ML estimates for known or invented materials

We ran ML-r2SCAN on the crystalline Tc3Al/a-HfO2 interface (remark: a learned potential made the glass; this method failed a lab check) and found that its effective workfunction Φ_eff is 4.20 eV.

We ran ML-HSE06 + SOC on the ZnO/InxGa1−xN (x = 0.125) heterojunction (substrate: AlN(0001)) (remark: this method failed a lab check) and found that its hole barrier from ZnO into In0.125Ga0.875N is -0.09 eV.

When Sc3TiPd4 (P4/mmm) is calculated with ML-r2SCAN, the bulk modulus B_0 is 126 GPa.

We ran ML-r2SCAN+rVV10 on tetragonal Ag1 Cu1 Zn1 (P4/nmm, no. 129) and found that its shear modulus is 31.8 GPa.

We ran ML-r2SCAN+rVV10 on the (100) surface of La8Zr3Sn3O24 (P21) and found that its surface energy σ is 1.33 J/m^2.

When tetragonal Cu2 La1 Na1 O7 Ti2 (I4/mmm, no. 139) is calculated with ML-r2SCAN+U, the predicted energy band gap is 1.28 eV.

When orthorhombic Ga3 Mg8 Zn2 (Cmmm, no. 65) is calculated with ML-r2SCAN, the Drude plasma frequency is 5.01 eV.

When GaAs/In0.625Al0.375As0.375P0.625 on Ge(110) is calculated with ML-HSE06 + SOC (remark: this method failed a lab check), the electron barrier from GaAs into In0.625Al0.375As0.375P0.625 is 0.11 eV.